| Compound | Space group | System | Functional | Remark | Result |
|---|---|---|---|---|---|
| Y2(CN2)3 | #167 | hydrogen interstitial, under the most favorable growth conditions for the defect | ML-r2SCAN with HSE06 band edges | further charges may be stable | formation energy at the VBM for charge state +1 -1.02 eV |
| BaO2 (001) (I4/mmm)/CuGaSe2 (103) (I-42d) | - | - | ML-r2SCAN+rVV10 | - | interface dipole potential -1.01 eV |